# Properties predicted by machine learning for materials that may not exist

At the ML-HSE06 + spin-orbit coupling level, a Si<sub>0.6875</sub>Ge<sub>0.1875</sub>Sn<sub>0.125</sub>/Si heterostructure (substrate: Si<sub>0.25</sub>Ge<sub>0.75</sub>(001)) (remark: this method failed a lab check) shows a hole barrier from the first layer into the second of 0.26 eV.

At the ML-RPBE level, the (20-21) Nb<sub>4</sub>In<sub>2</sub>SbS<sub>13</sub> surface (space group P6<sub>3</sub>mc) shows a work function of 5.14 eV.